ML-HSE predicts that a (112̄0)-oriented surface of rhombohedral Ru₁₂S₁₅O₅F₈ (No. 166) (from the bulk band edges) has an ionization potential of 6.37 eV.